Learned estimates of DFT results for real and hypothetical materials:

Calculations on crystalline ScTa deposited on a-SiO₂ with ML-r2SCAN (remark: a learned potential made the glass; this method failed a lab check) yield a gate electrode EWF of 3.5 eV. Calculations on crystalline Ba3MoN4 on amorphous Al2O3 with ML-r2SCAN (remark: a learned potential made the glass; this method failed a lab check) yield a gate electrode EWF of 3.4 eV. With ML-r2SCAN, we obtain for largely disordered Ir₃La deposited on a-ZrO₂ (remark: a learned potential made the glass; this method failed a lab check) a gate electrode EWF of 4.0 eV. With ML-r2SCAN, we obtain for crystalline HfTa on amorphous HfSiO4 (remark: a learned potential made the glass; this method failed a lab check) a gate electrode EWF of 4.0 eV. With ML-r2SCAN, we obtain for Nb₃Ni deposited on a-Al₂O₃ (remark: a learned potential made the glass; this method failed a lab check) a gate electrode EWF of 3.9 eV. With ML-r2SCAN, we obtain for crystalline NiPt deposited on a-HfO₂ (remark: a learned potential made the glass; this method failed a lab check) a gate electrode EWF of 5.0 eV. With ML-r2SCAN, we obtain for LaPt deposited on a-Al₂O₃ (remark: a learned potential made the glass; this method failed a lab check) a gate electrode EWF of 3.4 eV. With ML-r2SCAN, we obtain for Ru₃Re deposited on a-HfO₂ (remark: a learned potential made the glass; this method failed a lab check) a gate electrode EWF of 4.3 eV. Calculations on CdTa deposited on a-Al₂O₃ with ML-r2SCAN (remark: a learned potential made the glass; this method failed a lab check) yield a gate electrode EWF of 3.8 eV. With ML-r2SCAN, we obtain for crystalline Hf3ZrN4 on amorphous ZrO2 (remark: a learned potential made the glass; this method failed a lab check) a gate electrode EWF of 3.5 eV. With ML-r2SCAN, we obtain for crystalline Mo₃Mg deposited on a-ZrO₂ (remark: a learned potential made the glass; this method failed a lab check) a gate electrode EWF of 3.8 eV. Calculations on crystalline Ti₃GaC₄ deposited on a-Al₂O₃, with 4.5 O/nm² at the interface with ML-r2SCAN (remark: a learned potential made the glass; this method failed a lab check) yield a gate electrode EWF of 3.8 eV. With ML-r2SCAN, we obtain for crystalline PtTa on amorphous HfO2 with 2 O/nm² between them (remark: a learned potential made the glass; this method failed a lab check) a gate electrode EWF of 4.3 eV. Calculations on IrW deposited on a-Al₂O₃ with ML-r2SCAN (remark: a learned potential made the glass; this method failed a lab check) yield a gate electrode EWF of 4.5 eV. With ML-r2SCAN, we obtain for Pd3Cu on amorphous Al2O3 (remark: a learned potential made the glass; this method failed a lab check) a gate electrode EWF of 4.9 eV. With ML-r2SCAN, we obtain for Cd₃Au deposited on a-HfO₂ (remark: a learned potential made the glass; this method failed a lab check) a gate electrode EWF of 3.9 eV.